Cs3Ca2F7 in I4/mmm by ML-HSE06 => optical permittivity ε_opt 2.19
orthorhombic Ni2O3 in Fdd2 by ML-r2SCAN => optical permittivity ε_opt 13.0
triclinic C13H19NO in P1 by ML-HSE06 => optical permittivity ε_opt 2.55
YZrSbO6 in P312 by ML-r2SCAN => optical permittivity ε_opt 3.93
monoclinic ZnSiAs2 in Pm by ML-r2SCAN => electronic part of the relative permittivity at the r²SCAN level 11.2
hexagonal NaSrSb in P-62m by ML-r2SCAN => electronic part of the relative permittivity at the r²SCAN level 8.00
tetragonal EuHBr in P4/nmm by ML-r2SCAN and HSE06 => optical permittivity ε_opt 4.16
monoclinic MgMoO4 in Cc by ML-r2SCAN => optical permittivity ε_opt 3.48
monoclinic InAl2As3 in Cc by ML-HSE06 => optical permittivity ε_opt 9.0
monoclinic FrLiAgSeCl in P2_1/c by ML-r2SCAN => electronic part of the relative permittivity at the r²SCAN level 4.07
rhombohedral LiAgMg3S4 in R3m by ML-r2SCAN => electronic part of the relative permittivity at the r²SCAN level 4.44
Zn2AlSbN4 in Pc by ML-r2SCAN => electronic part of the relative permittivity at the r²SCAN level 5.70
tetragonal AlBTaO6 in P4_2nm by ML-HSE06 => optical permittivity ε_opt 5.15
Sr6MgHf(BO3)6 in R-3 by ML-HSE06 => optical permittivity ε_opt 2.94
monoclinic La2SiO5 in C2/c by ML-r2SCAN => optical permittivity ε_opt 3.45
Ca3MgZn4F16 in R-3m by ML-r2SCAN and HSE06 => optical permittivity ε_opt 2.10
orthorhombic BaPbS3 in Pnma by ML-HSE06, on the structure from r2SCAN => optical permittivity ε_opt 8.02
triclinic Na6Sr2Mg3Si3Se9S5 in P-1 by ML-r2SCAN => electronic part of the relative permittivity at the r²SCAN level 4.39
tetragonal ordered AlSb0.5P0.5 in I4/mmm by ML-r2SCAN => optical permittivity ε_opt 9.3
orthorhombic BeO in Fdd2 by ML-r2SCAN => electronic part of the relative permittivity at the r²SCAN level 2.85
trigonal SbSiTe2S in P3m1 by ML-HSE06, on the structure from r2SCAN+rVV10 => HSE06 electronic dielectric constant 13.2
trigonal RuNb2O6 in P321 by ML-r2SCAN0 => optical permittivity ε_opt 7.35
rhombohedral FeRhF6 in R-3 by ML-r2SCAN => optical permittivity ε_opt 3.68
cubic Mg2Sn in Fm-3m by ML-r2SCAN => optical permittivity ε_opt 15.9